Q: What does ML-r2SCAN give for Tb₅Ga₂Bi₂ (Cmce)?
A: The αV/3 at 300 K is 13 ppm/°C.

Task: estimate the ML-r2SCAN, quasi-harmonic to first order result for silver aluminum oxide (Fmmm).
Answer: r2SCAN-calculated average linear thermal expansivity at T = 300 K 7 ppm/°C

Task: estimate the ML-r2SCAN result for Mg₃Ta₂N₄ (P-3m1).
Answer: αV/3 at 300 K 9 ppm/°C

Task: estimate the ML-r2SCAN, quasi-harmonic to first order result for Na₇Sr₈Ti₉ (R-3m).
Answer: r2SCAN-calculated average linear thermal expansivity at T = 300 K 22 ppm/°C

Task: estimate the ML-r2SCAN result for Cr₂O (P-31m).
Answer: αV/3 at 300 K 11 ppm/°C

Q: What does ML-r2SCAN give for Lu₃TaO₇ (C222₁)?
A: The αV/3 at 300 K is 4 ppm/°C.

Task: estimate the ML-r2SCAN, quasi-harmonic to first order result for TbMgCuReAu₆ (P-3m1).
Answer: r2SCAN-calculated average linear thermal expansivity at T = 300 K 15 ppm/°C

Task: estimate the ML-r2SCAN result for RbYMnTe₃ (Cmcm).
Answer: αV/3 at 300 K 20 ppm/°C

Q: What does ML-r2SCAN give for LaNi₃B₂ (P6/mmm)?
A: The αV/3 at 300 K is 12 ppm/°C.

Q: What does ML-r2SCAN give for Fe₂Ni₂Ir (Pbca)?
A: The αV/3 at 300 K is 10 ppm/°C.

Task: estimate the ML-r2SCAN, quasi-harmonic to first order result for CuTi₂N₃ (P-3m1).
Answer: r2SCAN-calculated average linear thermal expansivity at T = 300 K 11 ppm/°C

Task: estimate the ML-r2SCAN, quasi-harmonic to first order result for La3Cr2C6 (P63/m).
Answer: r2SCAN-calculated average linear thermal expansivity at T = 300 K 8 ppm/°C

Task: estimate the ML-r2SCAN, quasi-harmonic to first order result for NiSrF₄ (I4₁/amd).
Answer: r2SCAN-calculated average linear thermal expansivity at T = 300 K 16 ppm/°C

Q: What does ML-r2SCAN give for α-germanium(IV) nitride?
A: The αV/3 at 300 K is 2 ppm/°C.

Task: estimate the ML-r2SCAN result for ScTaNi₂Al₂ (C2/m).
Answer: αV/3 at 300 K 9 ppm/°C

Task: estimate the ML-r2SCAN, quasi-harmonic to first order result for Ag3Se4 (I-43d).
Answer: r2SCAN-calculated average linear thermal expansivity at T = 300 K 16 ppm/°C

Q: What does ML-r2SCAN+rVV10, quasi-harmonic to first order give for germanium monoselenide (R3m)?
A: The r2SCAN-calculated average linear thermal expansivity at T = 300 K is 12 ppm/°C.

Task: estimate the ML-r2SCAN result for V₅W₁₀O₉ (R3).
Answer: αV/3 at 300 K 5 ppm/°C

Q: What does ML-r2SCAN give for ScHf₂TaC₄ (P4/mmm)?
A: The αV/3 at 300 K is 6 ppm/°C.

Task: estimate the ML-r2SCAN result for Sc₄Ir₇Ge₆ (Im-3m).
Answer: αV/3 at 300 K 9 ppm/°C

Q: What does ML-r2SCAN, quasi-harmonic to first order give for Nb₅B₄P₄ (I4/m)?
A: The r2SCAN-calculated average linear thermal expansivity at T = 300 K is 6 ppm/°C.

Q: What does ML-r2SCAN, quasi-harmonic to first order give for titanium monosilicide (Cmcm)?
A: The r2SCAN-calculated average linear thermal expansivity at T = 300 K is 8 ppm/°C.

Q: What does ML-r2SCAN, quasi-harmonic to first order give for Fe2TiSi (Fm-3m)?
A: The r2SCAN-calculated average linear thermal expansivity at T = 300 K is 6 ppm/°C.

Task: estimate the ML-r2SCAN, quasi-harmonic to first order result for AlSb (F-43m).
Answer: r2SCAN-calculated average linear thermal expansivity at T = 300 K 5 ppm/°C

Task: estimate the ML-r2SCAN, quasi-harmonic to first order result for Be₂CdTe₃ (Cc).
Answer: r2SCAN-calculated average linear thermal expansivity at T = 300 K 9 ppm/°C

Q: What does ML-r2SCAN give for MgSiS₃ (P2₁/c)?
A: The αV/3 at 300 K is 12 ppm/°C.

Task: estimate the ML-r2SCAN result for K₂USb₂Se₆ (C2/m).
Answer: αV/3 at 300 K 20 ppm/°C

Q: What does ML-r2SCAN, quasi-harmonic to first order give for Ca₃AlN (Cmcm)?
A: The r2SCAN-calculated average linear thermal expansivity at T = 300 K is 15 ppm/°C.

Task: estimate the ML-r2SCAN, quasi-harmonic to first order result for HfTiTa₂In₃ (P4/n).
Answer: r2SCAN-calculated average linear thermal expansivity at T = 300 K 9 ppm/°C

Task: estimate the ML-r2SCAN result for In₅Ga₉P₁₄ (C2/c).
Answer: αV/3 at 300 K 5 ppm/°C

Q: What does ML-r2SCAN+rVV10 give for RbMn₂S₄ (P2₁)?
A: The αV/3 at 300 K is 19 ppm/°C.

Task: estimate the ML-r2SCAN, quasi-harmonic to first order result for V4RhN2 (Cmcm).
Answer: r2SCAN-calculated average linear thermal expansivity at T = 300 K 7 ppm/°C